Estimated by a model fitted to DFT

[ML-r2SCAN+rVV10] P4/mmm Sr2Nb5O9(001) on P6/mmm ScB2(11-20): work of separation = 2.02 J/m2